Rough figures, taken from calculations and perturbed at random

diamond-cubic C (Fd-3m, cubic), interstitial Ar (Ar_i) diffusion, neutral by approximate r2SCAN (remark: At the highest saddle the closed shell isn't the lowest electronic state) → ΔE_m for 3D migration 2.72 eV
wurtzite BeO (P6_3mc, hexagonal), interstitial Pt (Pt_i) diffusion, neutral by approximate r2SCAN → migration barrier in the (0 0 1) plane 1.24 eV